Predictions of a model fitted to DFT for possibly hypothetical materials (not first-principles results)

We ran ML-r²SCAN on Sc4Pt2AgGa (space group R-3m) and found that its calculated density is 8.45 g/cc.